These calculated values have been blurred a little, so none is exact.

Approximate DFT (r2SCAN) puts the segregation energy (from the interior of Si0.5Ge0.5) for the Li interstitial at the interface between Si₀.₅Ge₀.₅ and the Si(110) substrate (0.6 × 10¹⁴ atoms per square centimeter) (remark: the alloy is an ordered stand-in) at about 0.00 eV.
The table lists the approximate r²SCAN+rVV10 with HSE06 band edges valence offset (film less substrate) for an orthorhombic iron diphosphide (001)/rhombohedral RbLuSe₂(10-14) junction as about 0.66 eV.
When Er5Si3 on GaN(000-1) (remark: this method failed its lab check; 4f levels left out) is treated with approximate r²SCAN with HSE06 band edges, the electron barrier is 0.54 eV.
The metastable transition level above valence band (-1/-2) obtained with approximate DFT (r2SCAN) for the O–Y complex (O_F–Y_Ca) in cubic calcium fluoride (remark: the host may rearrange around O_F–Y_Ca(-2)) is about 8.53 eV.
Entry for phosphorus replacing silicon at site 1 (surrounded by 2 Ge and 2 Si) in atomic layer 3 of sample 1 of an amorphous Ti₀.₅₀(Si,Ge)0.50 contact on Si₀.₅Ge₀.₅: approximate r²SCAN (VASP, relaxed) shift of the electron barrier = -0.52 eV.
The transition level below conduction band (0/-1) that approximate hybrid DFT (HSE06) assigns to Ge on Al's site next to S on N's site in wurtzite AlN (P63mc) is 0.2 eV.
